Estimates for ideal, clean interfaces

According to estimated r2SCAN+rVV10, tetragonal YB4(001) on top of tetragonal ZrH2(112) has a work of separation of 3.66 J/m². At the estimated r2SCAN+rVV10 level, cubic BaNbO3(100) on top of cubic GaAs(100) (remark: this method failed a lab check: work of separation) shows a work of separation of 1.47 J/m².